{"formula": "VFe9Co2Si4", "sg": "R-3m", "xc": "ML-r2SCAN meta-GGA", "bulk modulus K [GPa]": 201}
{"formula": "La2NiSe", "sg": "Cmcm", "case": "neutral Ni vacancy, Ni-rich", "xc": "ML-r2SCAN meta-GGA", "formation enthalpy [eV]": 0.63}
{"formula": "Y3NiGaO7", "sg": "P63", "xc": "ML-r²SCAN+U", "bulk modulus K [GPa]": 140}
{"formula": "GaSc(BO3)2", "sg": "R-3", "case": "Sc vacancy, in the growth that favours it most", "xc": "ML-r²SCAN with HSE06 band edges", "remark": "further charges may be stable", "defect formation enthalpy with the Fermi energy at midgap [eV]": 2.60}
{"formula": "HfU7Ta2I7O21", "sg": "P-3m1", "case": "(01-11) facet", "xc": "ML-r²SCAN+rVV10", "E_surf [J/m²]": 0.57}
{"formula": "Ni2FeIn", "sg": "Fm-3m", "xc": "ML-r2SCAN meta-GGA", "ΔE_f [eV/atom]": -0.03}
{"formula": "Y6Th14SnN18", "sg": "P-31m", "xc": "ML-r2SCAN meta-GGA", "bulk modulus K [GPa]": 159}
{"formula": "BaCd5Zn6", "sg": "Cmmm", "xc": "ML-r2SCAN meta-GGA", "Drude plasma energy ħΩ_p [eV]": 5.19}
{"formula": "Mn9CuTe12S", "sg": "P4/nmm", "xc": "ML-r²SCAN+rVV10", "shear modulus G [GPa]": 15.1}
{"formula": "Ra2YbBiO6", "sg": "Fm-3m", "case": "point defect C_{O}", "xc": "ML-HSE06 hybrid DFT", "remark": "further charges may be stable", "acceptor ionization energy (−1/0) [eV]": 2.60}
{"formula": "Ce2HfTe6", "sg": "R-3", "xc": "ML-r²SCAN+D4", "bulk modulus K [GPa]": 21.2}
{"formula": "BaZnO2(0001) [P3121]/TiO2(101) [I41/amd] interface, coincidence cell 2", "xc": "ML-r²SCAN+rVV10", "remark": "this method failed a lab check", "work of separation [J/m²]": 1.72}